Estimates, from a fitted model

# ML-estimated tensile modulus [GPa]; ML-estimated melting point [kelvin]; ML-estimated formation enthalpy per atom [eV/atom]; ML-estimated highest phonon frequency [cm⁻¹]; ML-estimated bulk modulus [gigapascals]
GaCd2CuO4: 85, 1432, -1.4, 676, 120
thulium phosphide (TmP): 156, 2935, -1.7, 238, 100
AlGeW: 262, 1795, -0.16, 389, 180
CoGa4: 149, 822, -0.23, 306, 90
iridium diboride (IrB2) (#191): 274, 1745, -0.12, 815, 310
LuInNi: 103, 1493, -0.53, 215, 100
Er0.667Yb0.667Lu0.667Si1.84Pb0.16O7: 186, 2127, -3.4, 1055, 150
sodium hexafluorogallate (Na3GaF6): 63, 1162, -3.1, 577, 48